compound  symmetry  case  functional  remark  result
SrCa2WN4  Pmn21  -  ML-hybrid DFT (HSE06)  -  predicted energy band gap 3.70 eV
Rb2Ti2SI3Br5  Amm2  -  ML-r²SCAN+U+rVV10  -  average electron effective mass 5.2 m0
amorphous germanium-silicon-tellurium (36 at.% Ge, 29 at.% Si and 35 at.% Te)  -  -  ML-DFT (r2SCAN)  a learned potential made the glass  static dielectric constant 19.1
Ni2Sn3PbBr3F9  C2/m  temp. 300 K  ML-r²SCAN+U  -  isotopically pure lattice thermal conductivity 0.81 W/mK
SrCaMgCu2  P4/mbm  -  ML-DFT (r2SCAN)  -  ρ(300 K) 16.0 uOhm cm
Au(001)/Mo-terminated Mo3Si(110) interface  -  -  ML-r²SCAN+rVV10  this method failed a lab check  W_sep 3.55 J m-2
Sr3Ga3TaSi2O14  P321  -  ML-hybrid DFT (HSE06)  -  formation energy from the elements -2.80 eV/atom
Li3Sr2SbO6  Fddd  temp. 300 K  ML-DFT (r2SCAN)  -  isotopically pure lattice thermal conductivity 1.98 W/mK
Cu2Ga(Ru5O5)2·6H2O  P-1  -  ML-r²SCAN+U+rVV10  -  average electron effective mass 6.5 m0
Ta4In3SiS12  C2  -  ML-DFT (r2SCAN)  -  modulus of elasticity in shear 16.0 GPa
BaSrSn3Se5  Pm  -  ML-r²SCAN+rVV10  without LO-TO splitting  highest Γ-point phonon frequency 192 cm-1
K2Li2Ti3Te6  R-3m  -  ML-DFT (r2SCAN)  -  formation energy from the elements -1.02 eV/atom
Y2ScNi3Si3  P-6m2  -  ML-DFT (r2SCAN)  -  ρ(300 K) 32.1 uOhm cm
(101) ScCo2B2 surface  I4/mmm  -  ML-DFT (r2SCAN)  -  E_vac − EF 4.38 eV
amorphous indium-carbon (57 at.% In and 43 at.% C, density 2.380 g/cm³)  -  -  ML-DFT (r2SCAN)  a learned potential made the glass  static dielectric constant 20.2
(12-1) C9H13N4NdO9 surface  P-1  from the bulk band edges  ML-hybrid DFT (HSE06)  4f levels left out  ionization potential 7.15 eV